| crystal | symmetry | system | functional | remark | result |
|---|---|---|---|---|---|
| W impurity in Al at T = 900 K | - | - | ML-r²SCAN | - | ΔG_seg at grain boundaries -0.34 eV |
| hexagonal Ti5Si3 (10-10)/tetragonal Cu2ZnSnSe4 (100) interface | - | - | ML-r²SCAN+rVV10 with HSE06 band edges | this method failed a lab check | electron Schottky barrier 0.13 eV |
| LaRh4O8 | R-3m, rhombohedral | neutral O vacancy, O-rich | ML-r²SCAN | - | defect formation enthalpy ΔHf 2.86 eV |
| VRh/GaN (000-1) metal-semiconductor junction | - | - | ML-r²SCAN with HSE06 band edges | this method failed a lab check | electron Schottky barrier 0.63 eV |
| Fe2MoS4 | P-42m, tetragonal | - | ML-HSE | - | estimated Eg 0.98 eV |
| Zr3Cu4Si2/InGaAs2 (001) metal-semiconductor junction | - | - | ML-r²SCAN with HSE06 band edges | this method failed a lab check | electron Schottky barrier -0.12 eV |
| Rb2PtTeO5 | Cmcm, orthorhombic | - | ML-GGA-PBEsol | - | modulus of elasticity in shear 30.0 GPa |
| Hf (10-10)–monolayer HfSe2 interface | - | - | ML-r²SCAN+rVV10 with HSE06 band edges | this method failed a lab check | electron Schottky barrier 0.26 eV |